S₂Sb₂Se [#62], (010)-oriented surface by ML-DFT-r2SCAN -> ionisation energy 5.53 eV
BaCs2Te2 [Pnma], (100) surface, from the bulk band edges by ML-DFT-HSE06 -> ionisation energy 3.62 eV
Ba₃Cs₂Hg₃KSb₃ [#129] by ML-DFT-HSE06 -> optical permittivity ε_opt 9.7
Ag9As3Se4S8 [P-1] by ML-DFT-r2SCAN -> electron band mass 0.42 m_0
Fe₁₄MnSi₅Zr₅ [#186] by ML-DFT-r2SCAN -> plasma energy ħω_p 1.71 eV
non-crystalline HfLuOx (Hf:Lu = 67:33) by ML-r2SCAN with HSE06's shift (remark: a learned potential made the glass; this method failed a lab check) -> predicted E_Tauc 5.49 eV
InZr [#123], (101)-oriented surface by ML-DFT-r2SCAN -> WF 4.16 eV
amorphous Co27B31Zr25Fe17 by ML-DFT-r2SCAN (remark: a learned potential made the glass; the modulus is about 15% above a fully relaxed glass's) -> modulus of elasticity 166 GPa
amorphous Si78Ba22 oxynitride with 44% N by ML-r2SCAN+rVV10 (remark: a learned potential made the glass) -> modulus of elasticity 94 GPa
Ru2Al9 [P21/c] by ML-DFT-r2SCAN -> predicted electronic band gap 0.00 eV
potassium copper trifluoride [#140] by ML-r2SCAN and HSE06 -> static relative permittivity 6.50
Mg₅Ta₂W₅ [#12] by ML-DFT-r2SCAN -> E_f 0.15 eV atom⁻¹